Approximate values from a learned model for possibly hypothetical materials (not calculations):

Crystal  Space group  Case  Functional  Remark  Result
La18Mg2InPb3  Cccm  -  ML-r2SCAN  -  modulus of rigidity 18 GPa
Ni3Mg2Si  P4/mmm  -  ML-PBEsol  -  enthalpy of formation -0.4 eV per atom
Cd(0001) deposited on Hf-terminated aluminium diboride-type HfB2(0001)  -  -  ML-r2SCAN+rVV10  this method failed a lab check  separation work 2.8 J/m^2
amorphous Sr-Si-Al-O (cation ratio Sr:Si:Al = 42:40:18)  -  -  ML-r2SCAN  a learned potential made the glass  E_form -3.2 eV per atom
SrCdP12H8N24  P3  -  ML-r2SCAN  without LO-TO splitting  highest Γ-point phonon frequency 3294 cm⁻¹
LaAl0.75Sc0.25O3/PbZrO3 on KTaO3(001)  -  -  an ML model of a dielectric-dependent hybrid + SOC  this method failed a lab check  valence-band edge of LaAl0.75Sc0.25O3 above that of PbZrO3 -0.8 eV
PtSn(10-11)/Ti(0001) interface  -  -  ML-r2SCAN+rVV10  this method failed a lab check  ideal work of separation (W_sep) 4.0 J/m^2
P2O3  P-42_1c  (0 0 1) slab  ML-r2SCAN+rVV10  -  ionization energy 6.2 eV
Cd0.5Zn0.5Se0.6875Te0.3125/In0.3125Al0.5Ga0.1875As0.25P0.75 heterojunction on InP(001)  -  -  ML-HSE06 + SOC  this method failed a lab check  valence-band edge of Cd0.5Zn0.5Se0.6875Te0.3125 above that of In0.3125Al0.5Ga0.1875As0.25P0.75 0.0 eV
La24Gd8Mn3CrSn8  Pm  -  ML-r2SCAN  -  intraband plasma frequency 1.3 eV
ZrGeTe3  Pnma  (0 0 1) slab  ML-r2SCAN  -  ionization energy 4.9 eV
K0.5Na0.5NbO3/Ca0.5Pb0.5Sn0.5Ti0.5O3 heterojunction on NaTa0.25Nb0.75O3(001)  -  -  an ML model of a dielectric-dependent hybrid + SOC  this method failed a lab check  valence-band edge of K0.5Na0.5NbO3 above that of Ca0.5Pb0.5Sn0.5Ti0.5O3 -1.2 eV
C13H4F5Sb  P1  -  ML-r2SCAN+rVV10  -  average electron effective mass 3 m_e
V6CoGe2  P-62m  -  ML-r2SCAN  -  intraband plasma frequency 1.9 eV
BaCa2Bi2O7  I4/mmm  -  ML-HSE06  -  predicted band gap 0.0 eV
Al0.0625Ga0.9375As0.4375Sb0.5625/ZnSTe (68.75% Te) heterojunction on InP(110)  -  -  ML-HSE06 + SOC  this method failed a lab check  conduction-band edge of ZnS0.3125Te0.6875 above that of Al0.0625Ga0.9375As0.4375Sb0.5625 0.2 eV